Estimated by a model fitted to DFT

Crystal  Method  Remark  Work of separation [J/m²]
β-W (111) deposited on hexagonal Tm (0001)  surrogate r²SCAN+rVV10  -  4.24
Cmce Ga(100) on Fm-3m ZrN(100)  surrogate r²SCAN+rVV10  -  1.63
tetragonal BaS3 (100) deposited on cubic InP (110)  surrogate r²SCAN+rVV10  -  0.64
P-3m1 HfTe2(0001) on P4/mmm MnIr(112)  surrogate r²SCAN+rVV10  -  1.31
cubic Cu3Au (110) deposited on cubic Mo3Si (100)  surrogate r²SCAN+rVV10  -  3.74
cubic CuI (110) deposited on cubic ZnGa2O4 (110)  surrogate r²SCAN+rVV10  -  0.79
P63/mcm Ti5Si3(10-10) on Fm-3m NbN(100)  surrogate r²SCAN+rVV10  -  3.58
cubic YH2 (111) deposited on cubic NbC (100)  surrogate r²SCAN+rVV10  -  2.08
Pa-3 ZnSe2(100) on R-3m LaCuO2(01-12)  surrogate r²SCAN+rVV10  -  0.49
hexagonal Co (0001) deposited on hexagonal Pd2Si (10-10)  surrogate r²SCAN+rVV10  -  3.44
P63/mmc AuSn(0001) on Pm-3m ZrRh3(110)  surrogate r²SCAN+rVV10  -  3.14
Fm-3m Fe3Si(110) on F-43m SiGe(110)  surrogate r²SCAN+rVV10  this method failed a lab check: work of separation  2.74
hexagonal Hf5Ge3 (10-10) deposited on cubic Rb2S (110)  surrogate r²SCAN+rVV10  this method failed a lab check: work of separation  1.04
bcc Cr (111) deposited on trigonal Sc2C (0001)  surrogate r²SCAN+rVV10  -  2.43
orthorhombic Y3Ge5 (001) deposited on L10 NbIr (101)  surrogate r²SCAN+rVV10  -  3
P-421c Pd4Se(110) on R-3m B13C2(01-12)  surrogate r²SCAN+rVV10  -  3.68
Im-3m Nb(110) on Pm-3m HoHg(110)  surrogate r²SCAN+rVV10  -  2.96
P4/nmm PrOCl(001) on Fdd2 PtF4(110)  surrogate r²SCAN+rVV10  -  0.97
L12 Ni3Si (110) deposited on orthorhombic LaYO3 (001)  surrogate r²SCAN+rVV10  this method failed a lab check: work of separation  2.21
rhombohedral CsGeI3 (11-20) deposited on spinel ZnRh2O4 (110)  surrogate r²SCAN+rVV10  -  1.86
orthorhombic Si2N2O (100) deposited on cubic K2SiF6 (111)  surrogate r²SCAN+rVV10  -  0.29
trigonal SnS2 (0001) deposited on orthorhombic RuSb2 (110)  surrogate r²SCAN+rVV10  -  0.32
Fm-3m Pd(100) on P-31c Ti6O(0001)  surrogate r²SCAN+rVV10  -  5.7
cubic Rb2PbCl6 (111) deposited on tetragonal MgSiAs2 (100)  surrogate r²SCAN+rVV10  -  1.54